Learned estimates of DFT results for possibly hypothetical materials (not simulated directly).

crystal & symmetry & theory & remark & result \\
\hline
triclinic LiNdSeSO₈ & #2 & ML-r²SCAN & 4f levels left out & predicted band gap 5.10 eV \\
Cu(100) on top of CaMg₂As₂(0001) & - & ML-r2SCAN+rVV10 with HSE06 band edges & this method failed a lab check & electron barrier 0.79 eV \\
monoclinic Cs₂Ba₄PtAuO₁₀ & #11 & ML-r²SCAN & - & mean electron effective mass 15.2 electron masses \\
ZrN(100)/1L-GaSe junction & - & ML-r2SCAN+rVV10 with HSE06 band edges & this method failed a lab check & electron barrier 0.47 eV \\
SiGe (90.625% Ge)/GaAs (substrate: Si₀.₃₇₅Ge₀.₆₂₅(110)) & - & ML-HSE06 + spin-orbit coupling & this method failed a lab check & hole barrier from the first layer into the second 0.50 eV \\
tetragonal BaFe₂Sb₂ & #139 & ML-PBEsol + spin-orbit coupling & - & resistivity at 300 K 92 μΩ cm \\
orthorhombic Y₂AlSi & #63 & ML-r²SCAN & - & predicted band gap 0.00 eV \\
PbZr₀.₅Ti₀.₅O₃/LaGa₀.₂₅Sc₀.₇₅O₃ (substrate: Ba₀.₅Ca₀.₅ZrO₃(001)) & - & an ML model of a dielectric-dependent hybrid + spin-orbit coupling & this method failed a lab check & hole barrier from the first layer into the second 0.87 eV \\